Within ML-r2SCAN+rVV10 with HSE06 band edges, Mo(110) on Sr-ended SrSnO3(010) (orthorhombic perovskite structure) is found to have a ΦBn of -0.1 eV.